Estimated by a model fitted to DFT

Fm-3m PbS(111) on P63mc BeO(11-20) was studied in surrogate r2SCAN+rVV10, where its work of interfacial separation equals 0.32 J/m².

Within surrogate r2SCAN+rVV10, a LaCrO3(100) (Pnma)/AlAs(110) (F-43m) junction is found to have a work of interfacial separation of 2.1 J/m².

cubic Co$_{2}$MnSi(211) on top of cubic CuCl(100) was studied in surrogate r2SCAN+rVV10 (remark: this method failed a lab check: work of separation), where its work of interfacial separation equals 1.69 J/m².

Within surrogate r2SCAN+rVV10, cubic ScPt$_{3}$(110) on top of tetragonal Ga$_{2}$AsP(001) [zincblende (100)] (remark: this method failed a lab check: work of separation) is found to have a work of interfacial separation of 2.73 J/m².

Fd-3m LiGa(111) on Fm-3m Co(110) was studied in surrogate r2SCAN+rVV10, where its work of interfacial separation equals 2.47 J/m².

fcc Al(110) on top of anti-ThCr2Si2-type La$_{2}$BiO$_{2}$(101) was studied in surrogate r2SCAN+rVV10, where its work of interfacial separation equals 1.25 J/m².

orthorhombic RbO(001) on top of cubic MgAl$_{2}$O$_{4}$(110) was studied in surrogate r2SCAN+rVV10, where its work of interfacial separation equals 0.3 J/m².

monoclinic CoGe(001) on top of tetragonal AlInAs$_{2}$(001) [zincblende (100)] was studied in surrogate r2SCAN+rVV10 (remark: this method failed a lab check: work of separation), where its work of interfacial separation equals 2.01 J/m².

Within surrogate r2SCAN+rVV10, orthorhombic NiSi(011) on top of γ′-Cu$_{3}$Al(001) is found to have a work of interfacial separation of 2.81 J/m².

Within surrogate r2SCAN+rVV10, hexagonal LaZn$_{5}$(0001) on top of monoclinic ZnSiO$_{3}$(100) (remark: this method failed a lab check: work of separation) is found to have a work of interfacial separation of 2.28 J/m².

cubic MgS(100) on top of cubic Ar(100) was studied in surrogate r2SCAN+rVV10, where its work of interfacial separation equals 0.16 J/m².

tetragonal Sr$_{2}$Nb$_{5}$O$_{9}$(001) on top of monoclinic Ag$_{2}$SiS$_{3}$(001) was studied in surrogate r2SCAN+rVV10 (remark: this method failed a lab check: work of separation), where its work of interfacial separation equals 0.9 J/m².

Y$_{2}$SiO$_{5}$(001) covered by K(110) was studied in surrogate r2SCAN+rVV10 (remark: this method failed a lab check: a work of adhesion's change between two substrates), where its work of separation (WoS) equals 0.65 J/m².

pyrite CoS$_{2}$(100) on top of orthorhombic Bi$_{2}$GeO$_{5}$(110) was studied in surrogate r2SCAN+rVV10 (remark: this method failed a lab check: work of separation), where its work of interfacial separation equals 0.45 J/m².

Within surrogate r2SCAN+rVV10, orthorhombic HfSi$_{2}$(010) on top of cubic NaCl(100) (remark: this method failed a lab check: work of separation) is found to have a work of interfacial separation of 0.2 J/m².

Pnma Fe3C(110) on P4/mmm CuAu(001) was studied in surrogate r2SCAN+rVV10, where its work of interfacial separation equals 3.37 J/m².

Within surrogate r2SCAN+rVV10, body-centered tetragonal In(101) on top of rhombohedral Ni$_{3}$C(10$\bar{1}$4) is found to have a work of interfacial separation of 3.19 J/m².

Fm-3m Rb2SnCl6(111) on P63mc CdS(10-10) was studied in surrogate r2SCAN+rVV10, where its work of interfacial separation equals 0.26 J/m².

α-MoGe$_{2}$(001) on top of hcp Os(10$\bar{1}$0) was studied in surrogate r2SCAN+rVV10, where its work of interfacial separation equals 4.51 J/m².

orthorhombic Nb$_{2}$C(201) on top of hexagonal AlN(10$\bar{1}$0) was studied in surrogate r2SCAN+rVV10 (remark: this method failed a lab check: work of separation), where its work of interfacial separation equals 2.73 J/m².

Within surrogate r2SCAN+rVV10, hcp Er(0001) on top of tetragonal BaZrN$_{2}$(001) (remark: this method failed a lab check: work of separation) is found to have a work of interfacial separation of 1.4 J/m².

tetragonal NbP(001) on top of tetragonal Hf$_{2}$Ge(101) was studied in surrogate r2SCAN+rVV10, where its work of interfacial separation equals 4.05 J/m².

Within surrogate r2SCAN+rVV10, monoclinic TiO(001) on top of hexagonal NiSb(10$\bar{1}$0) is found to have a work of interfacial separation of 1.81 J/m².

body-centered tetragonal In(110) on top of orthorhombic PtGe(001) was studied in surrogate r2SCAN+rVV10, where its work of interfacial separation equals 1.6 J/m².

a Ru2Si(010) (Pnma)/LaCrO3(001) (Pnma) junction was studied in surrogate r2SCAN+rVV10 (remark: this method failed a lab check: work of separation), where its work of interfacial separation equals 2.21 J/m².

rhombohedral HgIn(01$\bar{1}$2) on top of hexagonal Nb$_{3}$Se$_{4}$(10$\bar{1}$0) was studied in surrogate r2SCAN+rVV10, where its work of interfacial separation equals 1.21 J/m².

Within surrogate r2SCAN+rVV10, cubic LaZn(100) on top of tetragonal BaTe$_{2}$(101) (remark: this method failed a lab check: work of separation) is found to have a work of interfacial separation of 2.45 J/m².

Within surrogate r2SCAN+rVV10, C49 ZrSi$_{2}$(001) on top of tetragonal MoSi$_{2}$(001) is found to have a work of interfacial separation of 2.56 J/m².

monoclinic Sr$_{2}$B$_{2}$O$_{5}$(100) on top of monazite NdPO$_{4}$(010) was studied in surrogate r2SCAN+rVV10, where its work of interfacial separation equals 0.79 J/m².

CrB-type NiB(110) on top of orthorhombic LaOS(111) was studied in surrogate r2SCAN+rVV10 (remark: this method failed a lab check: work of separation), where its work of interfacial separation equals 1.58 J/m².

Within surrogate r2SCAN+rVV10, P63/mmc NiSb(10-11) on P4/nmm LaSF(001) (remark: this method failed a lab check: work of separation) is found to have a work of interfacial separation of 1.23 J/m².

Within surrogate r2SCAN+rVV10, tetragonal Zr$_{3}$GeO$_{8}$(101) on top of orthorhombic ScAlN$_{2}$(100) [wurtzite (11-20)] is found to have a work of interfacial separation of 2.06 J/m².